Calculated results with some random noise added

Compound, Symmetry, System, Functional, Migration barrier (within the (0 0 1) plane) [eV]
BeO, P63mc, "interstitial Cu atoms carrying total charge +1, wurtzite", approximate r2SCAN, 0.75